Rough figures, taken from calculations and perturbed at random

Within approximate HSE06, a nearest-neighbor pair of a Ta_Hf substitution and a C_O substitution in monoclinic HfO2 is found to have a binding energy (positive if they attract) (between neutral defects) of 2.77 eV.

The first-neighbour pair formed by Zr at a site normally held by Al and one Zr atom in place of a host Al atom in wurtzite AlN (P63mc) was studied in approximate HSE06, where its stabilization energy of the pair in Zr_Al(+1) + Zr_Al(+1) → Zr_Al–Zr_Al(+2) equals -0.29 eV.

Te on Si's site next to interstitial F in diamond cubic Si (Fd-3m) was studied in approximate HSE06, where its binding energy for all-neutral constituents equals 1.83 eV.

Within approximate HSE06, substitutional P on the Si sublattice paired with a H atom at an interstitial site in β-Si3N4 (P63/m) (remark: some electrons of P_Si–H_i(-4) may be the host's own; P_Si–H_i(-4) may not be converged; some electrons of P_Si(-3) may be the host's own) is found to have a binding energy of the pair in charge state -4 of -0.04 eV.